the FeBr₂ homobilayer was studied in ML-r²SCAN+rVV10 (remark: this method failed a lab check), where its work of separation equals 0.214 J/m².